# Neural-network predictions for known or invented materials (not first-principles results)

Crystal  Symmetry  Theory  Total infrared intensity [km/mol]
IrAs3O9  P-1, #2  ML-DFT-r2SCAN  8697
Nb2Mn2O7  Fd-3m  ML-PBEsol+U  19501
LiSn3SbAs4  Cm, #8  ML-r2SCAN+rVV10 and r2SCAN  1658
Zn3PtO5  Pbam  ML-DFT-r2SCAN  4974
KGeTeN  Pca21  ML-DFT-r2SCAN  1896
rubidium thallium bromide RbTlBr4  Pnna, #52  ML-r2SCAN+rVV10 and r2SCAN  339
Ni3TeO6  Pnnm  ML-PBEsol+U  5586
sodium lanthanum chloride NaLaCl4  P2/c, #13  ML-r2SCAN+rVV10 and r2SCAN  1084
hafnium magnesium zirconium oxide HfMg2Zr3O11  P63/m, #176  ML-r2SCAN+rVV10 and r2SCAN  16572
La3HfZrCo5O16  P321  ML-DFT-r2SCAN  23632
K2Zn2TeO6  C2/m  ML-PBEsol+U  5164
thallium thulium telluride TlTmTe2  R-3m, #166  ML-r2SCAN+rVV10 and r2SCAN  741